Q: What does ML-r²SCAN+rVV10 give for TiPd₂Se₆ (Pm3̄m)?
A: The Drude plasma energy ħΩ_p is 2.7 eV.